Surrogate-model predictions

Calculations on a PtGe$_{2}$(010)/Hf$_{3}$AlN(010) stack with estimated r2SCAN+rVV10 yield a separation work of 3.55 J/m2. With estimated r2SCAN+rVV10, we obtain for a PtCoO$_{2}$(01-12)/TbPO$_{4}$(100) stack (remark: this method failed a lab check: work of separation) a separation work of 1.21 J/m2. With estimated r2SCAN+rVV10, we obtain for R3m KNO3(11-20) on I4/mmm La2O2Te(103) a separation work of 0.54 J/m2. With estimated r2SCAN+rVV10, we obtain for a Ta$_{2}$AlC(0001)/zinc-blende BN(111)A stack (remark: this method failed a lab check: work of separation) a separation work of 4.54 J/m2. With estimated r2SCAN+rVV10, we obtain for a Sr(0001)/TaNi$_{2}$(112) stack a separation work of 2.33 J/m2. Calculations on a hexagonal NbN(10-10)/V(110) stack with estimated r2SCAN+rVV10 yield a separation work of 4.98 J/m2. Calculations on Im-3m Li(110) on Pbam Pb3O4(100) with estimated r2SCAN+rVV10 (remark: this method failed a lab check: work of separation) yield a separation work of 4.06 J/m2. Calculations on a Ti$_{5}$Si$_{3}$(10-11)/ScVO$_{4}$(100) stack with estimated r2SCAN+rVV10 (remark: this method failed a lab check: work of separation) yield a separation work of 2.53 J/m2.